compound, symmetry, functional, hole mass (along c) [m_e]
GdLaH2I4, P-6m2, ML-r2SCAN+rVV10, 1.75
Sr8Sn7TeO24, P-1, ML-r2SCAN, 1.88